Machine-learning estimates, not calculations

estimated HSE06 predicts that the nearest-neighbour configuration of a single Be atom replacing Zn and Zn on the Se sublattice in zinc-blende ZnSe (remark: shallow levels aren't counted) has a location of ε(+2/0) above the valence band edge of 1.5 eV.

surrogate HSE06 gives As on Ge's site next to interstitial Li in diamond-cubic Ge (space group Fd-3m) (remark: shallow levels aren't counted) a ε(+2/0) above the valence band maximum of 0.56 eV.

estimated HSE06 gives Si on B's site next to interstitial Cu in BN (space group F-43m) (remark: shallow levels aren't counted) a +2/0 charge-state transition energy above the VBM of 3.64 eV.

ML-estimated HSE06 predicts that Te at an O site next to a C_i interstitial in rutile (TiO2) (remark: shallow levels aren't counted) has a transition level for 0/-1 relative to the VBM of 3.05 eV.

surrogate HSE06 gives Cl substituting for P next to Sn at a site normally held by Ga in zinc-blende GaP (remark: shallow levels aren't counted) a transition level above valence band (+3/+2) of 0.67 eV.

surrogate HSE06 predicts that a complex of a P atom occupying an O site and a F interstitial in bixbyite In2O3 (space group Ia-3) (remark: shallow levels aren't counted) has a +4/+2 ionization level above the VBM of 1.62 eV.

ML-predicted HSE06 gives N on O's site next to N on O's site in monoclinic HfO2 (remark: shallow levels aren't counted) a transition level above valence band (+2/+1) of 2.41 eV.

ML-HSE06 gives Li on Sn's site next to N on O's site in tetragonal rutile SnO2 (remark: shallow levels aren't counted) a -1/-3 ionization level above the VBM of 2.4 eV.

ML-predicted HSE06 gives Fe on the La sublattice and the La monovacancy side by side in rhombohedral LaAlO3 (remark: shallow levels aren't counted) an energy of the +2/+1 transition above the valence band top of 0.18 eV.

estimated HSE06 predicts that the C_O-Zr_Al complex in theta-Al2O3 (remark: shallow levels aren't counted) has a transition level above valence band (0/-1) of 4.09 eV.

estimated HSE06 gives Mg at a site normally held by Zn adjacent to the Re_Zn substitutional defect in B4 ZnO (remark: shallow levels aren't counted) a transition level above valence band (+2/+1) of 1.95 eV.

ML-estimated HSE06 gives a scandium atom occupying a silicon site paired with tin on the silicon site in silicon (remark: shallow levels aren't counted) a E(+1/0) − E_VBM of 0.28 eV.

estimated HSE06 predicts that the Hf_Zr-Cr_i complex in monoclinic ZrO2 (remark: shallow levels aren't counted) has a transition level above valence band (+2/+1) of 2.73 eV.

surrogate HSE06 predicts that a single Zn atom replacing Y next to the Hf_Y substitutional defect in cubic Y2O3 (remark: shallow levels aren't counted) has a location of ε(+1/0) above the valence band edge of 0.84 eV.

surrogate HSE06 gives a complex of the Ti_Al substitutional defect and a single Sn atom replacing Al at nearest-neighbour separation in wurtzite AlN (space group P63mc) (remark: shallow levels aren't counted) a transition level for 0/-1 relative to the VBM of 4.3 eV.

surrogate HSE06 predicts that a vacant Si site in the first coordination shell of the Cl_i defect in 4H-SiC (remark: shallow levels aren't counted) has a thermodynamic -1/-2 level above the valence band of 2.72 eV.

ML-estimated HSE06 gives the As-on-O substitution paired with the Ti_In substitutional defect at nearest-neighbour distance in InGaZnO4 (space group P2/m) (an ordered alloy) (remark: shallow levels aren't counted) a ε(+2/+1) referenced to the valence band edge of 1.55 eV.

ML-estimated HSE06 gives Zn at a Zr site beside Zn replacing a Si atom in zircon, ZrSiO4 (remark: shallow levels aren't counted) a -3/-4 level, VBM-referenced of 2.7 eV.

ML-HSE06 gives a B_Sr substitution next to barium replacing a strontium atom in tetragonal SrTiO3 (space group I4/mcm) (remark: shallow levels aren't counted) a +1/-1 ionization level above the VBM of 3.18 eV.

estimated HSE06 predicts that Ag on La's site next to interstitial vanadium (V, which isn't a vacancy) in hexagonal La2O3 (space group P-3m1) (remark: shallow levels aren't counted) has a transition level above valence band (-2/-3) of 4.95 eV.

ML-predicted HSE06 predicts that the Re_Ga-Li_i complex in zinc-blende GaAs (remark: shallow levels aren't counted) has a +2/+1 level relative to the VBM of 0.28 eV.

estimated HSE06 gives As on Mo's site next to In on Mo's site in bulk 2H-MoS2 (remark: shallow levels aren't counted) a location of ε(-2/-3) above the valence band edge of 1.11 eV.

surrogate HSE06 gives the Br_O-H_i complex in Hf0.5Zr0.5O2 in hafnia's polar orthorhombic form, with Hf and Zr in alternate (001) planes (remark: shallow levels aren't counted) a thermodynamic +2/0 level above the valence band of 3.74 eV.

surrogate HSE06 predicts that Al on the Si site next to substitutional Re on the Si sublattice in β-Si3N4 (space group P63/m) (remark: shallow levels aren't counted) has a position of the -1/-2 level above the VBM of 4.67 eV.